{"compound": "Cu2WO4", "space_group": "P-1", "system": "Mg on Cu's site, in the growth that favours it most", "method": "ML-r2SCAN with HSE06 band edges", "remark": "further charges may be stable", "formation energy for E_F in the middle of the band gap [eV]": 1.45}